ML-r2SCAN with HSE06 band edges predicts that an interstitial hydrogen atom in Sr$_{4}$O$_{4}$Se$_{3}$ in Pm (remark: further charges may be stable) has a transition level below conduction band (+1/0) of 0.9 eV.
ML-HSE gives a silicon dopant on a gallium site in ordered AgCd$_{0.5}$Zn$_{1.5}$GaS$_{4}$ in P1 (remark: further charges may be stable) a transition level below conduction band (+1/0) of 0.0 eV.
ML-HSE predicts that a tantalum dopant on a zirconium site in Zr$_{3}$N$_{4}$ in I$\bar{4}$3d (remark: further charges may be stable) has a transition level below conduction band (+1/0) of 0.0 eV.
ML-HSE predicts that Ag on Sr's site in AgSrVO4 in Pnma (remark: further charges may be stable) has a transition level below conduction band (+1/0) of 3.7 eV.
ML-HSE gives an antimony dopant on a zinc site in Ga$_{3}$ZnON$_{3}$ in P1 (remark: further charges may be stable) a transition level below conduction band (+1/0) of 0.0 eV.
ML-r2SCAN with HSE06 band edges predicts that Nd on Ga's site in GaAlP2 in R3m (remark: further charges may be stable; 4f levels left out) has a transition level below conduction band (+1/0) of 2.3 eV.
ML-HSE gives In on Zn's site in Zn2SnSiP4 in I-4 (remark: further charges may be stable) a transition level below conduction band (+1/0) of 0.0 eV.
ML-r2SCAN with HSE06 band edges gives a germanium dopant on a fluorine site in BaZnBO$_{3}$F in P$\bar{6}$ (remark: further charges may be stable) a transition level below conduction band (+1/0) of 3.0 eV.
ML-HSE predicts that Al on Mg's site in SrMg3SiN4 in I41/a (remark: further charges may be stable) has a transition level below conduction band (+1/0) of 0.2 eV.
ML-HSE gives a copper antisite on the vanadium site in V$_{2}$Cu$_{2}$O$_{7}$ in C2/c (remark: further charges may be stable) a transition level below conduction band (+1/0) of 2.5 eV.
ML-r2SCAN+rVV10 with HSE06 band edges gives a fluorine dopant on a selenium site in HfSe$_{3}$ in P2$_{1}$/m (remark: further charges may be stable) a transition level below conduction band (+1/0) of 0.0 eV.
ML-r2SCAN+rVV10 with HSE06 band edges gives N on Se's site in SrSe in Fm-3m (remark: further charges may be stable) a transition level below conduction band (+1/0) of 2.4 eV.
ML-r2SCAN with HSE06 band edges predicts that a promethium dopant on a zinc site in Ga$_{2}$ZnSiAs$_{4}$ in I$\bar{4}$2m (remark: further charges may be stable; 4f levels left out) has a transition level below conduction band (+1/0) of 0.1 eV.
ML-HSE predicts that an oxygen dopant on a nitrogen site in Mg$_{2}$SbN$_{3}$ in Cmc2$_{1}$ (remark: further charges may be stable) has a transition level below conduction band (+1/0) of 0.1 eV.
ML-r2SCAN+rVV10 with HSE06 band edges gives an iodine dopant on a tellurium site in SrTe in Fm$\bar{3}$m (remark: further charges may be stable) a transition level below conduction band (+1/0) of 0.0 eV.
ML-r2SCAN with HSE06 band edges predicts that interstitial H in Na3Sn2ClF6 in R-3c (remark: further charges may be stable) has a transition level below conduction band (+1/0) of 1.8 eV.